Estimates, from a fitted model

ML-estimated Debye temperature [K]:
P63/mmc V2AlN: 670
TmVF: 310
Sr₂BaTe₀.₈Mo₀.₂O₆: 370
SrI₂Ge₂: 170
GaSnRu2: 380
NbPtP: 320
MnIr₂O₂: 310
NaNiCl₃: 230
Nb₃Ge₇ (#217): 460
CsBaAs: 130
Ce2SiAg2TeIr: 200
Cr₁.₉₃Co₀.₀₇GeC: 480
Mo1.4W0.6Te4: 170
NRh₆W₆: 370
Ce₃Sb₄Ni₃: 270
P4/nmm YAgAs2: 280
MnMoSi₃: 640
In₃AsP₂: 280
Lu2Ni17: 380
In0.97Hg0.03: 120
BiTe₀.₅₄S₀.₄₆: 150
Ni0.84Co0.16S2: 430
Zr₁.₆Sn₂.₄Rh₂O: 260
SrPd₂P₁.₄As₀.₆ (#139): 290
Co₅DyErGdHoTb: 230
LaO₂Si: 390
BaMnSe₂O₆: 270
Sn₂CoIr₅C₂: 280
Rb₀.₇₆Cs₀.₁₉Ni₁.₈₆Se₂: 170